Estimates, from a fitted model

Each compound, then its ML-estimated volume per atom [Å³]
ZrP<sub>2</sub>H<sub>4</sub>O<sub>9</sub> | 11.18
P2<sub>1</sub>/c CoFSe | 15.38
La<sub>4</sub>I<sub>6</sub>O | 36.2
ZrSr<sub>4</sub>P<sub>4</sub> | 27.6
Cu<sub>3</sub>KSb<sub>3</sub>O<sub>10</sub>F<sub>4</sub> | 13.11
Pt<sub>5</sub>Ga<sub>2</sub>Gd | 16.23
RbSiHO<sub>3</sub> | 14.21
TlAsO<sub>4</sub> | 13.60